ML estimates for known or invented materials

## SrP3 in C2/m, C at the P position (C_{P})
ML-HSE06 results
remark: further charges may be stable
(0/1−) acceptor level above the valence band: 0.44 eV

## amorphous hafnium yttrium oxide (Hf0.74Y0.26O1.87)
ML-r2SCAN with HSE06's shift results
remark: a learned potential made the glass; this method failed a lab check
estimated optical band gap Eg from the Tauc plot: 5.50 eV

## SrHfN2 in R-3m
ML-r2SCAN results
high-frequency dielectric constant: 8.7

## Ta3Ti/amorphous ZrO2 interface
ML-r2SCAN results
remark: a learned potential made the glass; this method failed a lab check
effective workfunction Φ_eff: 3.87 eV

## Pn-3m Ag2O(110) on F-43m GaN(110)
ML-r2SCAN+rVV10 results
remark: this method failed a lab check
work of separation: 1.75 J m-2

## amorphous Al82Ge15La3 oxide
ML-r2SCAN results
remark: a learned potential made the glass
dielectric constant κ (static): 9.4

## CuPO3 in P2_12_12_1
ML-r2SCAN, quasi-harmonic to first order results
r2SCAN-calculated average linear thermal expansivity at T = 300 K: 15.2 ×10⁻⁶ K⁻¹

## a-Se-Te-As-In (23 at.% Te, 19 at.% As and 10 at.% In, balance Se)
ML-r2SCAN+rVV10 results
remark: a learned potential made the glass
Young's modulus of elasticity: 19.6 GPa

## TiFeRuSi in F-43m, In at the Si position (In_{Si})
ML-r2SCAN with HSE06 band edges results
remark: further charges may be stable
(0/1−) acceptor level above the valence band: 0.00 eV

## Zn3ZrO5 in Pca2_1
ML-r2SCAN results
effective mass of a hole (m*h): 2.30 m₀

## C10H13NO6 in P1
ML-r2SCAN+rVV10 results
effective mass of a hole (m*h): 8.8 m₀

## MgGa2Se2S2 in R-3m, O on Se's site
ML-r2SCAN+rVV10 with HSE06 band edges results
remark: further charges may be stable
(1+/0) donor level above the valence band: 0.25 eV

## orthorhombic silver indium sulfide, In-on-S antisite (In_{S})
ML-r2SCAN with HSE06 band edges results
remark: further charges may be stable
(1+/0) donor level above the valence band: 1.38 eV

## Rh5Te2Sn in I4/mmm
ML-r2SCAN results
plasma frequency: 3.55 eV

## a-S-As-Sb-Se (21 at.% As, 16 at.% Sb and 6 at.% Se, balance S)
ML-r2SCAN+rVV10 results
remark: a learned potential made the glass
density (d): 3.58 g/cm³

## CuIn in Pm-3m, interchange of one In atom and one Cu atom, charge: 0
ML-r2SCAN results
antisite pair formation energy (nearby sites): 0.85 eV

## NbCr2–AlGaN2 (10-10) interface
ML-r2SCAN results
interface energy per unit area: 1.40 J m-2

## NaNbO3/Ba0.5Sr0.5ZrO3 heterojunction (substrate: SrTiO3(001))
an ML model of a dielectric-dependent hybrid + SOC results
remark: this method failed a lab check
valence-band edge of NaNbO3 above that of Ba0.5Sr0.5ZrO3: 0.23 eV

## amorphous Si79Al13Na8 oxide
ML-r2SCAN with HSE06's shift results
remark: a learned potential made the glass; this method failed a lab check
estimated optical band gap Eg from the Tauc plot: 7.08 eV

## amorphous Zr0.8Ti0.2O1.22N0.52 on 4H-SiC
ML-r2SCAN with hybrid band edges results
remark: a learned potential made the glass; this method failed a lab check
conduction-band edge of Zr0.8Ti0.2O1.22N0.52 above that of 4H-SiC: -0.55 eV

## a-Ta-H (42 at.% H, balance Ta, mass density 2.469 g cm⁻³)
ML-r2SCAN+rVV10 results
remark: a learned potential made the glass
ΔEf: 0.07 eV atom⁻¹

## In2Cr3O12 in P21/c, Cr and In on each other's sites, charge: 0
ML-r2SCAN+U results
antisite pair formation energy (nearby sites): 3.21 eV

## NiPtO2 in Pmna
ML-r2SCAN and HSE06 results
static εr: 10.0

## Ti3NbIr2 in Cmmm
ML-r2SCAN results
plasma frequency: 3.97 eV